Formula, Space group, Functional, Remark, Result
YScGeSe, R3m, ML-r²SCAN, -, free-carrier plasma frequency 2.16 eV
Tl2SeH4, "P4/mmm, #123", ML-HSEsol, without LO-TO splitting, highest optical phonon frequency at Γ 2197 cm^-1